Estimates, from a fitted model

Each compound, then its ML-estimated bulk modulus [GPa]
BaTiWO6 is 94
YbAs0.53Sb0.47 is 72
Ti0.86Ta0.14 is 109
Al0.8W0.748Co6.32Au0.132 is 202
Au0.22Pt0.78Se2 is 56
Ti2Ni2TeF18 is 25.1
Na1.884Co0.0369Cu0.0015O is 50
FeSbH8 is 21.0
Y2Zr is 52
HN3 is 9.3
Ta3CoSe6 is 83
NaSrMg2F7 is 71
Yb2Si3 is 86
As3CrRb is 30.4
VCo is 199
MoCl6 is 11.3